{"formula": "Fe5AgAs2", "sg": "P2/c", "xc": "ML-r2SCAN+rVV10", "states at Fermi level [per eV per atom]": 0.470}
{"formula": "Li4Zn2SiGe3S12", "sg": "C2/c", "xc": "ML-r2SCAN+rVV10", "distance to the next valence band [eV]": 0.003}
{"formula": "CrInF6", "sg": "R-3", "case": "T/K = 300", "xc": "ML-r2SCAN+U", "median speed (heat carriers) [km/s]": 3.10}
{"formula": "Sc2Zr2PC3", "sg": "Imm2", "xc": "ML-DFT-r2SCAN", "Debye temperature [K]": 654}
{"formula": "Ni3GeV4O16", "sg": "C2/m", "xc": "ML-r2SCAN+U", "Young's modulus [GPa]": 149}
{"formula": "HfO4Se", "sg": "Pnma", "xc": "ML-DFT-r2SCAN", "density [g/cm³]": 6.17}
{"formula": "K4TeO5", "sg": "I4/m", "xc": "ML-r2SCAN shifted to the HSE06 gap", "refractive index at 589 nm": 1.71}
{"formula": "rubidium molybdate", "sg": "C2/m", "xc": "ML-DFT-r2SCAN", "distance to the next conduction band of its spin [eV]": 0.02}
{"formula": "BiSb2S5", "sg": "Ama2", "xc": "ML-r2SCAN+rVV10", "widest phonon gap [cm-1]": 4}
{"formula": "SnAg2Mg", "sg": "Cmcm", "xc": "ML-DFT-r2SCAN", "states at Fermi level [per eV per atom]": 0.279}
{"formula": "tetragonal MnF2(110)/rhombohedral InF3(10-14) stack", "xc": "ML-r2SCAN+rVV10 with HSE06 band edges", "conduction offset (film less substrate) [eV]": 1.86}
{"formula": "C10H8Cl4B2Zn", "sg": "P-1", "xc": "ML-r2SCAN+rVV10 shifted to the HSE06 gap", "efficiency of an ideal solar cell 0.5 μm thick by direct absorption [%]": 0.1}